Crystal; Space group; Case; Theory; Remark; Result
O6RbSbW(100) slab; Ima2; -; ML-r2SCAN meta-GGA; -; IP 6.17 eV
Cu2InO4Si(010) slab; Pmn21; -; ML-r2SCAN meta-GGA; -; WF 4.57 eV
CoNi2Pb2S2(001) slab; C2/m; -; ML-RPBE; -; DFT (RPBE) adsorption energy for H* 0.24 eV
R-3m PdCoO2(01-12) on Pnnm CuSe2(101), fit 2; -; -; ML-r²SCAN+rVV10; this method failed a lab check; W_sep 0.98 J m-2
Zn; Fd-3m; dilute P dopant; ML-r2SCAN meta-GGA; -; solution energy E_sol (elemental solute reference) 0.63 eV
Ca2P2Zn; Ibam; -; ML-r²SCAN and r²SCAN+rVV10; -; high-frequency dielectric constant 8.4
Bi2Te3 monolayer/As(01-12) interface; -; -; ML-r²SCAN+rVV10; -; work per unit area to rigidly separate the interface 0.33 J m-2
amorphous Si60La27Sr8Mg5 oxide; -; -; ML-r2SCAN meta-GGA; a learned potential made the glass; estimated electronic gap counting tail states 4.52 eV